Surrogate-model predictions

When a nearest-neighbor Ca_{Zr}–O_{i} pair in monoclinic ZrO2 is calculated with ML-hybrid DFT (HSE06), the E_bind (energy cost of separating the pair) for Ca_{Zr}^{-2} + O_{i}^{0} ⇌ (Ca_{Zr}-O_{i})^{-2} is 0.5 eV.

When N on O's site next to interstitial Co in monoclinic HfO2 [P21/c] is calculated with ML-predicted hybrid DFT (HSE06) (remark: shallow levels aren't counted), the (+8/+7) charge transition level above the VBM is 0.19 eV.

When migration of the manganese interstitial in AlN [P63mc] (wurtzite, neutral charge state) is calculated with ML-estimated DFT (r2SCAN), the migration barrier is 1.27 eV.

We ran estimated hybrid DFT (HSE06) on Bi on C's site next to P on Si's site in 4H-SiC [P63mc] (remark: shallow levels aren't counted) and found that its (+2/0) charge transition level above the VBM is 1.89 eV.

When a nearest-neighbor Li_{B}–W_{B} pair in hexagonal BN is calculated with estimated hybrid DFT (HSE06) (remark: shallow levels aren't counted), the (0/−1) charge transition level above the VBM is 3.15 eV.

We ran estimated hybrid DFT (HSE06) on Re on Si's site next to interstitial Cr in Si2N2O [Cmc21] and found that its E_bind (energy cost of separating the pair) for Re_{Si}^{+2} + Cr_{i}^{+2} ⇌ (Re_{Si}-Cr_{i})^{+4} is -1.95 eV.

When S on N's site next to interstitial Co in wurtzite GaN [P63mc] is calculated with ML-predicted hybrid DFT (HSE06) (remark: shallow levels aren't counted), the (+2/0) charge transition level above the VBM is 3.18 eV.

We ran ML-estimated hybrid DFT (HSE06) on fluorine replacing oxygen adjacent to vanadium in an interstitial position in theta-Al2O3 (remark: shallow levels aren't counted) and found that its (0/−1) charge transition level above the VBM is 5.86 eV.

When a vacancy of Ca next to interstitial C in CaF2 [Fm-3m] is calculated with ML-hybrid DFT (HSE06) (remark: shallow levels aren't counted), the (−2/−3) charge transition level above the VBM is 7.67 eV.

When interstitial Be next to interstitial Cu in diamond cubic Si [Fd-3m] is calculated with estimated hybrid DFT (HSE06), the E_bind (energy cost of separating the pair) for neutral defects is 0.65 eV.

We ran estimated hybrid DFT (HSE06) on a nearest-neighbor Cd_{Te}–F_{Te} pair in zinc-blende CdTe [F-43m] and found that its E_bind (energy cost of separating the pair) for Cd_{Te}^{+2} + F_{Te}^{+1} ⇌ (Cd_{Te}-F_{Te})^{+3} is -0.08 eV.

We ran ML-estimated hybrid DFT (HSE06) on a vacancy of Sn next to interstitial Be in rutile SnO2 [P42/mnm] and found that its E_bind (energy cost of separating the pair) for V_{Sn}^{-1} + Be_{i}^{+2} ⇌ (V_{Sn}-Be_{i})^{+1} is 3.15 eV.

When Fe on In's site next to Ga on In's site in bixbyite In2O3 [Ia-3] is calculated with surrogate hybrid DFT (HSE06) (remark: shallow levels aren't counted), the (+2/+1) charge transition level above the VBM is 0.18 eV.

When a nearest-neighbor Zr_{B}–Be_{i} pair in cubic BAs is calculated with ML-hybrid DFT (HSE06), the E_bind (energy cost of separating the pair) for neutral defects is 0.29 eV.

We ran ML-hybrid DFT (HSE06) on a nearest-neighbor Si_{N}–Na_{i} pair in beta-Si3N4 and found that its E_bind (energy cost of separating the pair) for Si_{N}^{-1} + Na_{i}^{-1} ⇌ (Si_{N}-Na_{i})^{-2} is 0.62 eV.

We ran surrogate hybrid DFT (HSE06) on a nearest-neighbor Be_{Zn}–Mg_{In} pair in ZnGaInO4 [P2/m] (long-range-ordered alloy) and found that its E_bind (energy cost of separating the pair) for Be_{Zn}^{0} + Mg_{In}^{-1} ⇌ (Be_{Zn}-Mg_{In})^{-1} is -0.03 eV.